Machine-learning estimates, not calculations

With estimated r2SCAN+rVV10, we obtain for P21/m ZrSe3(101) on Fm-3m RbI(100) a work of separation per unit area of 0.23 J/m².

Calculations on Mo2N (001) with an Au (111) overlayer with estimated r2SCAN+rVV10 yield a work of separation per unit area of 2.7 J/m².

With estimated r2SCAN+rVV10, we obtain for Im-3m Li(110) on P4/mmm TiAl(001) a work of separation per unit area of 2.26 J/m².

With estimated r2SCAN+rVV10, we obtain for cubic CuI (111)B with a RuGa2 (010) overlayer a work of separation per unit area of 0.77 J/m².

Calculations on MgGeO3 (11-1) with a LaNbO4 (22-1) overlayer with estimated r2SCAN+rVV10 yield a work of separation per unit area of 1.27 J/m².

With estimated r2SCAN+rVV10, we obtain for P63/mmc AuSn(10-10) on P63/mmc Os(0001) a work of separation per unit area of 2.86 J/m².

Calculations on I4/mmm TaNi2(110) on Pnnm OsP2(010) with estimated r2SCAN+rVV10 (remark: this method failed a lab check: work of separation) yield a work of separation per unit area of 3.8 J/m².

Calculations on HfH2 (101) with a Ti3B4 (001) overlayer with estimated r2SCAN+rVV10 yield a work of separation per unit area of 3.02 J/m².

With estimated r2SCAN+rVV10, we obtain for BiSe2 (100) with a NbGe2 (10-10) overlayer (remark: this method failed a lab check: work of separation) a work of separation per unit area of 1.8 J/m².

Calculations on AgCoO2 (0001) with a Ti2AlN (0001) overlayer with estimated r2SCAN+rVV10 (remark: this method failed a lab check: work of separation) yield a work of separation per unit area of 3.11 J/m².

With estimated r2SCAN+rVV10, we obtain for P42/n Zr3Si(100) on P213 PdGa(100) a work of separation per unit area of 3.05 J/m².

With estimated r2SCAN+rVV10, we obtain for P213 RhSi(111) on P63/mmc Be(0001) a work of separation per unit area of 3.74 J/m².

With estimated r2SCAN+rVV10, we obtain for Pb(111) on LaAlO3(11−20) (rhombohedral perovskite structure) (remark: this method failed a lab check: a work of adhesion's change between two substrates) an interface separation energy of 0.48 J/m².

With estimated r2SCAN+rVV10, we obtain for P4/nmm TaMoN(001) on P42/mnm MgF2(101) (remark: this method failed a lab check: work of separation) a work of separation per unit area of 0.7 J/m².

Calculations on Ru (0001) on top of Ta-terminated Ta2N (10−11) with estimated r2SCAN+rVV10 (remark: this method has passed no lab check, and failed one on pairs that react) yield an interface separation energy of 5.41 J/m².

Calculations on CuAlTe2 (001) with a Cd (0001) overlayer with estimated r2SCAN+rVV10 (remark: this method failed a lab check: work of separation) yield a work of separation per unit area of 0.36 J/m².